LaMn₂Sc (space group P4/mmm) by ML-DFT-r2SCAN → ε2^inter(0.75 eV) 48.4
BaPd₂Zn₅ (space group Immm) by ML-DFT-r2SCAN → ε2^inter(0.75 eV) 56
Zr₂Rh₅Si (space group Pbam) by ML-DFT-r2SCAN → ε2^inter(0.75 eV) 30.7
Zr2Ti3S2 (space group C2/m) by ML-DFT-r2SCAN → ε2^inter(0.75 eV) 46.3
CaSr₃Ag₂ (space group P6/mmm) by ML-DFT-r2SCAN → ε2^inter(0.75 eV) 40.9
La₂Nb₄Si₉Pd₂ (space group R3) by ML-DFT-r2SCAN → ε2^inter(0.75 eV) 38.5
Ca₃In₂ (space group C2/c) by ML-DFT-r2SCAN → ε2^inter(0.75 eV) 34.0
Mg₁₆Te₈C₂N₃O₃ (space group Cmmm) by ML-DFT-r2SCAN → ε2^inter(0.75 eV) 1.75
Mg₄SbBi (space group C2/c) by ML-DFT-r2SCAN → ε2^inter(0.75 eV) 18.6
Hf₂RuZn (space group Fm3̄m) by ML-DFT-r2SCAN → ε2^inter(0.75 eV) 41.6
Sc6Ti3Zn4CoPd2 (space group Pmmm) by ML-DFT-r2SCAN → ε2^inter(0.75 eV) 46.0
ZnTe₄Ir₇Rh₄ (space group R3m) by ML-DFT-r2SCAN → ε2^inter(0.75 eV) 41.3